The following values are all machine-learning estimates of the named functional's results, rather than calculations or measurements. Some random noise has been added.

[estimated r²SCAN] The segregation energy for a single Mn interstitial at the boundary between Si (111) and a film of Rh (remark: an idealized interface) is -3.23 eV.
System: an interface between TiCu$_2$Al (relaxed from COD 1541231) and Si (111) containing substitutional Ge on the Si site (remark: an idealized interface); functional: estimated r²SCAN; segregation energy per dopant atom: 0.0 eV.
The entry for the Rh$_3$Se$_8$/Si (100) heterointerface hosting one Sc atom in an interstitial position (remark: an idealized interface) records the estimated r²SCAN dopant segregation energy as -3.47 eV.
[estimated r²SCAN] The best-site segregation energy (interface minus semiconductor interior) for an extra Ti atom between lattice sites at the ErAu (relaxed from COD 1510124)/Si (111) interface (remark: an idealized interface) is about -0.8 eV.
Note that the estimated r²SCAN best-site segregation energy (interface minus semiconductor interior) for the Ta_i defect at the boundary between Si (100) and a film of ScNi (remark: an idealized interface) is about -2.04 eV.
Evaluating the segregation energy per dopant atom for the Ru_i defect in the interfacial region of amorphous ScTaO$_4$/Si (100) (remark: an idealized interface; a learned potential made the glass) with estimated r²SCAN gives -0.14 eV.
With exchange and correlation described by estimated r²SCAN, the energy of segregation (dopant at the optimal interface site minus dopant in the semiconductor) for the Hf_i defect at the plane of contact between Ca and Si (110) (remark: an idealized interface) is -2.24 eV.
For Sn at a site normally held by Si at the interface of ScRh$_3$ (relaxed from COD 2310176) on Si (110) (remark: an idealized interface), estimated r²SCAN gives the segregation energy (dopant energy at the best interface site minus that inside the semiconductor) as -0.85 eV.
[estimated r²SCAN] The interfacial dopant segregation energy for Se occupying one Si site at the buried interface of PtGe$_2$-covered Si (100) (remark: an idealized interface) is about -2.5 eV.
In estimated r²SCAN, the best-site segregation energy associated with an interface between amorphous ScTaO$_4$ and Si (100) containing one B atom in an interstitial position (remark: an idealized interface; a learned potential made the glass) is about -2.9 eV.
At the estimated r²SCAN level, the best-site segregation energy for an extra Ta atom between lattice sites at the interface that SiGe (100) forms with Yb (remark: an idealized interface) is -1.6 eV.
